# ML estimates for possibly hypothetical materials (not calculations)

Calculations on the (100) surface plane of Sr$_{3}$InAs$_{3}$ in Pnma, no. 62 with an ML model of the study of adsorption in HSE06+D4 (starting from r2SCAN+rVV10's structures) yield an O adsorption energy (HSE06+D4) of 0.22 eV.
Calculations on monolayer HfS$_{2}$ on a PtTe electrode with ML-r2SCAN+rVV10 yield an ideal work of separation (unrelaxed) of 0.28 J/m^2.
Calculations on NaMn$_{7}$B$_{32}$O$_{32}$ in R3, no. 146 with ML-r2SCAN+rVV10 yield a bulk modulus B of 70 GPa.
With ML-r2SCAN, we obtain for Li$_{3}$In$_{5}$P$_{4}$S$_{3}$O$_{4}$ in I-43m, no. 217 an elastic shear modulus of 23.8 GPa.
With ML-HSE06, we obtain for a nitrogen self-interstitial (N$_{i}$) in SrSiN$_{2}$ in C2/c, no. 15 (remark: further charges may be stable) a charge-state transition level (0/−) referenced to the VBM of 1.92 eV.
With ML-r2SCAN, we obtain for amorphous La30Sc28Si26Ta16 oxide (remark: a learned potential made the glass) a ΔE$_{form}$ of -3.40 eV atom⁻¹.
With ML-r2SCAN, we obtain for Ga solute in Ag at 400 K a segregation free energy at grain boundaries (ΔF$_{seg}$) of -0.18 eV.
With ML-HSE06 + SOC, we obtain for In0.1875Al0.4375Ga0.375N/In0.25Al0.75N on Al0.1875Ga0.8125N(10−10) (remark: this method failed a lab check) a ΔE$_{v}$ (In$_{0.1875}$Al$_{0.4375}$Ga$_{0.375}$N relative to In$_{0.25}$Al$_{0.75}$N) of 0.10 eV.